Machine-learning estimates, not calculations

- Fm-3m Co2MnGe(100) grown on Amm2 BaTiO3(100): ML-estimated r²SCAN+rVV10 (remark: this method failed a lab check: work of separation) work of separation 2.79 J/m2
- Im-3m Na(111) grown on Pm-3m SmRh(111): ML-estimated r²SCAN+rVV10 work of separation 1.4 J/m2
- P-4m2 Ga2AsP(112) [zincblende (110)] grown on Pa-3 FeS2(100): ML-estimated r²SCAN+rVV10 work of separation 0.88 J/m2
- Fm-3m GeTe(110) grown on Pa-3 PtP2(110): ML-estimated r²SCAN+rVV10 work of separation 1.75 J/m2